Crystal; Symmetry; Method; Δn(λ → ∞)
Bi3BSe6; Cmc21; ML-r2SCAN shifted to the HSE06 gap; 0.19
SrBiInS4; R3m; ML-r2SCAN shifted to the HSE06 gap with spin–orbit coupling; 0.16
H16S4Sn24; C2, #5; ML-r2SCAN+rVV10 shifted to the HSE06 gap; 0.4
yttrium iodide (YI3); R-3, #148; ML-r2SCAN shifted to the HSE06 gap with spin–orbit coupling; 0.026
CsBe2ScF8; C2/m; ML-r2SCAN shifted to the HSE06 gap; 0.011
C12H34Cu2La2O26P4; P-1, #2; ML-r2SCAN+rVV10 shifted to the HSE06 gap; 0.09
SnP2; P21/c; ML-r2SCAN+rVV10 shifted to the HSE06 gap; 0.3
RbSCN; Pnma; ML-r2SCAN+rVV10 shifted to the HSE06 gap; 0.3
defect chalcopyrite Al2HgS4; -; ML-r2SCAN+rVV10 shifted to the HSE06 gap; 0.05
BiCl6In2Rb; P-1, #2; ML-r2SCAN+rVV10 shifted to the HSE06 gap; 0.05
O5PdRuY; Pnnm, #58; ML-r2SCAN shifted to the HSE06 gap; 0.5
C18H24Ni2O4; P-1, #2; ML-r2SCAN+rVV10 shifted to the HSE06 gap; 0.24
Be2N6Si3Zn; C222, #21; ML-r2SCAN shifted to the HSE06 gap; 0.016
FrLiSe; P4/nmm; ML-r2SCAN shifted to the HSE06 gap with spin–orbit coupling; 0.020
LiNaPbSe2; C2/m, #12; ML-r2SCAN+rVV10 shifted to the HSE06 gap; 0.19
Ba2Cl6EuH6Sn3; Ccc2, #37; ML-r2SCAN shifted to the HSE06 gap; 0.08
Cl9La2N3Nd4; Pbcn, #60; ML-r2SCAN shifted to the HSE06 gap with spin–orbit coupling; 0.05
BiF6LiNi; P3, #143; ML-r2SCAN+U shifted to the HSE06 gap; 0.011
β-potassium chromate; -; ML-r2SCAN shifted to the HSE06 gap; 0.014
FO5SbY2; P21/c, #14; ML-r2SCAN shifted to the HSE06 gap; 0.03
MnNa2Np2Se6; C2/m, #12; ML-r2SCAN shifted to the HSE06 gap; 0.4
C13H13BrCoAu2Te2; P-1; ML-r2SCAN+rVV10 shifted to the HSE06 gap; 0.24
C5H5CuSe6O; P21/c, #14; ML-r2SCAN+rVV10 shifted to the HSE06 gap; 0.5
Bi8Ga14O36RuZr; P2, #3; ML-r2SCAN shifted to the HSE06 gap; 0.05
CsF4Tl; I41/a, #88; ML-r2SCAN+rVV10 shifted to the HSE06 gap; 0.016
K3Al2Si3As5; P21; ML-r2SCAN shifted to the HSE06 gap; 0.23
Pb2I3Cl3; P-62m; ML-r2SCAN+rVV10 shifted to the HSE06 gap; 0.6
Cl4H12Hg2I6O4; Fddd, #70; ML-r2SCAN+rVV10 shifted to the HSE06 gap; 0.27
Zn2TiBi2O7; P-421m; ML-r2SCAN shifted to the HSE06 gap; 0.06
Cs3LaPu2S6; C2/m, #12; ML-r2SCAN+rVV10 shifted to the HSE06 gap; 0.14
Cl4H11I4N; P21/c, #14; ML-r2SCAN+rVV10 shifted to the HSE06 gap; 0.5
Cu2MgPbSnTe4; Cm, #8; ML-r2SCAN+rVV10 shifted to the HSE06 gap; 0.3